# Approximate values from a learned model for known or invented materials (not calculations)

compound	symmetry	theory	estimated band gap [eV]
Zn3MoN4	Fmm2	ML-DD-RSH-CAM with spin-orbit coupling	2.8